A fitted model's guesses

ML-DFT (r2SCAN) run on VCo₃ (space group Fm3̄m) finished: G-modulus = 105 GPa
ML-r²SCAN+rVV10 with HSE06 band edges run on cubic PbTiO₃(110)/cubic SrO(100) finished: valence-band edge of the film above that of the substrate = 0.01 eV